Machine-learning estimates, not calculations

| compound | space group | system | method | result |
|---|---|---|---|---|
| diamond cubic Si | Fd-3m | nearest-neighbour configuration of an interstitial O atom and the Ni interstitial | ML-predicted HSE06 | binding energy with the Fermi level at the valence band's top 0.36 eV |
| cubic BN | - | extra C atom between lattice sites and Y at a site normally held by B side by side | ML-predicted HSE06 | binding energy of the -2 complex 1.56 eV |